Machine-learning estimates, not calculations

{"formula": "α-quartz SiO2", "case": "K_i-Li_i pair", "xc": "ML-predicted HSE06", "energy lowering upon pairing, K_i(+1) + Li_i(+1) → K_i–Li_i(+2) [eV]": -1.02}
{"formula": "CuAu-type InGaAs2", "case": "interstitial N next to interstitial O, an ordered alloy", "xc": "surrogate HSE06", "remark": "shallow levels aren't counted", "0/-1 thermodynamic level (from VBM) [eV]": 0.57}
{"formula": "quartz-type GeO2", "case": "H_i-Li_i pair", "xc": "ML-HSE06", "binding energy (positive if they attract) (H_i(-1) + Li_i(+1) → H_i–Li_i(0)) [eV]": 1.88}
{"formula": "bulk hexagonal BN", "case": "complex of In at a B site and a Ni_i interstitial", "xc": "ML-estimated HSE06", "binding energy when E_F lies at the valence band's top [eV]": 0.54}
{"formula": "silicon", "case": "O on the Si site next to Pt on the Si site", "xc": "surrogate HSE06", "binding energy (positive if they attract) (O_Si(0) + Pt_Si(0) → O_Si–Pt_Si(0)) [eV]": 1.95}
{"formula": "Hf0.5Zr0.5O2 in hafnia's polar orthorhombic form, with Hf and Zr in alternate (001) planes", "case": "In on Zr's site next to Se on O's site", "xc": "ML-estimated HSE06", "remark": "shallow levels aren't counted", "+1/-1 level relative to the VBM [eV]": 2.01}
{"formula": "monoclinic HfO2", "case": "Ta in place of one Hf atom next to interstitial Be", "xc": "ML-predicted HSE06", "remark": "shallow levels aren't counted", "-1/-2 level, VBM-referenced [eV]": 5.59}
{"formula": "sphalerite-type CdTe", "case": "Sn_Cd-V_Cd complex", "xc": "estimated HSE06", "remark": "shallow levels aren't counted", "location of ε(0/-2) above the valence band edge [eV]": 1.42}
{"formula": "hexagonal GaN", "case": "Ca_Ga-Hf_Ga complex", "xc": "surrogate HSE06", "binding energy (positive if they attract) (Ca_Ga(-1) + Hf_Ga(+1) → Ca_Ga–Hf_Ga(0)) [eV]": 0.57}
{"formula": "Ga2O3", "sg": "C2/m", "case": "In_i [+1], β-phase", "xc": "ML-r2SCAN", "hopping barrier for long-range diffusion [eV]": 0.93}
{"formula": "zinc-blende ZnTe", "case": "Ti at a site normally held by Zn as a nearest neighbour of one Cl atom in place of a host Te atom", "xc": "surrogate HSE06", "remark": "shallow levels aren't counted", "0/-1 level relative to the VBM [eV]": 1.8}
{"formula": "zircon, ZrSiO4", "case": "-2 state of C on the O site paired with a O vacancy", "xc": "ML-predicted r2SCAN", "migration barrier [eV]": 3.91}
{"formula": "zinc-blende InP", "case": "substitutional Ba on the In sublattice paired with Zr at an In site", "xc": "estimated HSE06", "neutral-state association energy [eV]": 1.46}
{"formula": "monoclinic ZrO2", "case": "interstitial Co beside substitutional Re on the Zr sublattice", "xc": "ML-predicted HSE06", "remark": "shallow levels aren't counted", "+6/+5 thermodynamic level (from VBM) [eV]": 0.8}
{"formula": "germanium", "case": "Sn-on-Ge substitution as a nearest neighbour of Na at an interstitial site", "xc": "estimated HSE06", "binding energy of the +1 complex [eV]": 0.04}
{"formula": "GaSb-I", "case": "Lu replacing a Ga atom paired with Mg substituting for Ga", "xc": "ML-estimated HSE06", "binding energy of the -1 complex [eV]": 0}
{"formula": "wurtzite AlN", "sg": "P63mc", "case": "Be_i-Ni_i pair", "xc": "surrogate HSE06", "remark": "shallow levels aren't counted", "position of the +2/0 level above the VBM [eV]": 3.75}
{"formula": "rhombohedral perovskite LaAlO3", "case": "substitutional Br on the O sublattice beside Ag replacing a La atom", "xc": "ML-HSE06", "remark": "shallow levels aren't counted", "charge transition level (+3/+2) below the conduction band minimum [eV]": 4.96}
{"formula": "alpha-Al2O3", "sg": "R-3c", "case": "extra, interstitial C atom beside Sc at an Al site", "xc": "ML-predicted HSE06", "complex binding energy for total charge +1 [eV]": 0.4}
{"formula": "ceria (CeO2)", "sg": "Fm-3m", "case": "F replacing an O atom beside Ag replacing a Ce atom", "xc": "ML-HSE06", "binding energy of the complex formed via Ag_Ce(+1) + F_O(+1) → Ag_Ce–F_O(+2) [eV]": 0.27}
{"formula": "4H-SiC", "case": "complex of F at a C site and a Cu atom at an interstitial site", "xc": "ML-predicted HSE06", "binding energy with pair and constituents neutral [eV]": 2.46}
{"formula": "rutile SnO2", "case": "phosphorus substituting for oxygen next to zinc at a tin site", "xc": "ML-predicted HSE06", "remark": "shallow levels aren't counted", "energy of the +4/+3 transition below the conduction band bottom [eV]": 1.78}
{"formula": "wurtzite ZnO", "case": "interstitial H next to interstitial Li", "xc": "ML-HSE06", "binding energy for E_F pinned at mid-gap [eV]": -0.34}
{"formula": "SiGe, ordered as zinc blende (the real alloy is random)", "case": "nearest-neighbor pair of interstitial chromium and lithium in place of one silicon atom", "xc": "estimated HSE06", "fixed-charge binding energy for Li_Si(-1) + Cr_i(+1) → Li_Si–Cr_i(0) [eV]": 1.75}